Approximate values: calculated results with some random noise added.

Method: approximate PBE0; property: pairing energy (W_Hf²⁺ + Y_Hf¹⁻ → (W_Hf–Y_Hf)¹⁺, isolated defects minus complex); structure: Y_Hf-W_Hf in ordered Hf₀.₅Zr₀.₅O₂ (Pc, no. 7, an ordered alloy); value: 0.60 eV.
Going by approximate r²SCAN, the pairing energy (N_O²⁺ + Zn_Al⁰ → (N_O–Zn_Al)²⁺, isolated defects minus complex) for Zn_Al-N_O in α-aluminum oxide (R3̄c, no. 167) should be 1.35 eV.
As for B on Si's site next to N on O's site in α-quartz SiO2 (P3221), the pairing energy (Fermi level at the conduction band minimum, isolated defects minus complex) with approximate HSE comes out at about -1.96 eV.
We report the approximate r²SCAN pairing energy (N_O³⁺ + Sc_Zr¹⁻ → (N_O–Sc_Zr)²⁺, isolated defects minus complex) for Sc_Zr-N_O in monoclinic zirconium dioxide (remark: the host may rearrange around N_O(+3)) as about 0.89 eV.
We consider Bi_Si-Au_Si in silicon-I, for which the approximate HSE pairing energy (Au_Si¹⁻ + Bi_Si⁰ → (Au_Si–Bi_Si)¹⁻, isolated defects minus complex) is 0.47 eV.
For the pairing energy (In_Ga⁰ + V_Ga¹⁻ → (In_Ga–V_Ga)¹⁻, isolated defects minus complex) of V_Ga-In_Ga in cubic gallium arsenide (remark: In_Ga–v_Ga can rearrange into a lower defect; v_Ga can rearrange into a lower defect), approximate r²SCAN yields about 0.38 eV.
